Hf3Ti7Ga3As3 (space group P-62m) by ML-r2SCAN → K_0 137 GPa
La₈CoSn₃O₁₆ (space group P1̄) by ML-r2SCAN+rVV10 → effective mass of holes 3.00 m0
Ca3Sb2Se4F3 (space group P4/nmm) by ML-r2SCAN+rVV10 → plasma energy ħω_p 4.42 eV
junction between PbTiO₃ and Ba₀.₅Pb₀.₅Sn₀.₂₅Ti₀.₇₅O₃ on La₀.₅Y₀.₅Ga₀.₇₅In₀.₂₅O₃(001) by an ML model of a dielectric-dependent hybrid+SOC (remark: this method failed a lab check) → VBO (PbTiO₃ relative to Ba₀.₅Pb₀.₅Sn₀.₂₅Ti₀.₇₅O₃) 0.42 eV
Mo₄ZnAlC₂ (112̄0) surface (space group P6̄m2) by ML-r2SCAN → work function Φ 4.08 eV
LiCaPS4 (space group Cmcm) by ML-r2SCAN → conduction-band effective mass 0.69 m0
Sr4Ga2O7 (space group P21/c) by ML-r2SCAN → K_0 82 GPa
Li₆Mg₃Br₁₁Cl (0001) surface (space group R3̄m) by ML-r2SCAN → IP 7.47 eV